Machine-learning estimates, not calculations

{"compound": "CuZn(110) on LaOCl(001) (matlockite structure)", "method": "surrogate r²SCAN+rVV10", "remark": "this method failed a lab check: a work of adhesion's change between two substrates", "work of separation W_sep [J/m^2]": 0.4}
{"compound": "orthorhombic Cr₃C₂(101)/ε-GaSe(0001) junction", "method": "surrogate r²SCAN+rVV10", "remark": "this method failed a lab check: work of separation", "work of separation W_sep [J/m^2]": 0.83}
{"compound": "trigonal CaMg₂As₂(101̄1)/orthorhombic Sr₂In₂O₅(100) junction", "method": "surrogate r²SCAN+rVV10", "work of separation W_sep [J/m^2]": 1.82}
{"compound": "Pb(111) on Sn-ended Ti2SnC(0001) (211 MAX structure)", "method": "surrogate r²SCAN+rVV10", "remark": "this method has passed no lab check, and failed one on pairs that react", "work of separation W_sep [J/m^2]": 1.14}
{"compound": "tetragonal FePt(001)/monoclinic ZnAs₂(100) junction", "method": "surrogate r²SCAN+rVV10", "remark": "this method failed a lab check: work of separation", "work of separation W_sep [J/m^2]": 2.27}
{"compound": "I4/mcm Ta2Ni(110) on Pm-3m ScAl3(111)", "method": "surrogate r²SCAN+rVV10", "work of separation W_sep [J/m^2]": 4.47}
{"compound": "P4/nmm LaOBr(001) on Fm-3m NiO(100)", "method": "surrogate r²SCAN+rVV10", "work of separation W_sep [J/m^2]": 0.48}
{"compound": "Fd-3m Si(100) on Pca21 PtGeSe(100)", "method": "surrogate r²SCAN+rVV10", "work of separation W_sep [J/m^2]": 2.05}